formula	space group	case	functional	remark	result
Ba2Ge2NiO7	P-42_1m, no. 113	-	ML-r2SCAN+U	without LO-TO splitting	highest optical phonon frequency at Γ 835 cm⁻¹
Nd2O4	C2/m, no. 12	-	ML-DFT-HSE06	-	total (electronic + ionic) dielectric constant 12.9
face-centered cubic Pd	-	dilute Nb dopant	ML-DFT-r2SCAN	-	heat of solution ΔH_sol from the pure element -2.61 eV
CaS(100)/cubic GaN(110) interface	-	-	ML-r2SCAN+rVV10 with HSE06 band edges	-	band offset VBM(CaS) − VBM(GaN) 0.17 eV
Os(0001) on GaN(10−10) (wurtzite structure)	-	-	ML-r2SCAN+rVV10 with HSE06 band edges	-	Schottky barrier Φn 1.50 eV
FrClO4	Pnma	-	ML-DFT-r2SCAN	-	optical permittivity ε_opt 2.27
amorphous Sr33Te67	-	-	ML-r2SCAN with HSE06's shift	a learned potential made the glass; this method failed a lab check	estimated Tauc band gap 1.49 eV
GaAs/Al0.0625Ga0.9375As0.5P0.5 (substrate: AlP(001))	-	-	ML-HSE06 + spin-orbit coupling	this method failed a lab check	band offset VBM(GaAs) − VBM(Al0.0625Ga0.9375As0.5P0.5) 0.37 eV
Ni2O14P4Si	C2/c, no. 15	at T = 300 K	ML-r2SCAN+U	-	isotopically pure κph 3.05 W m-1 K-1
a-Ga0.9Ta0.1O1.6	-	-	ML-r2SCAN+rVV10	a learned potential made the glass	formation energy -2.14 eV/atom
PrInO3	Pnma	C on O's site	ML-DFT-HSE06	further charges may be stable; 4f levels left out	(+/0) charge transition level above the VBM 2.85 eV
two-layer YSbS4	-	-	ML-r2SCAN+rVV10	this method failed a lab check	interfacial work of separation 0.249 J/m2
a-Si0.88Mg0.12OxNy (N/(N+O) = 0.18)	-	-	ML-DFT-r2SCAN	a learned potential made the glass	formation energy -2.51 eV/atom
IrSn2/Si(111) Schottky contact, with Pd segregation	-	-	ML-DFT-r2SCAN	-	interfacial energy 0.24 J/m2
C5H5BrN2(100) slab	P2_1/c, no. 14	from the bulk band edges	ML-DFT-HSE06	-	E_vac − E_VBM 6.14 eV
VTcAlB2 (vanadium technetium aluminum boride)	Cmcm, no. 63	-	ML-DFT-r2SCAN	-	incompressibility 241 GPa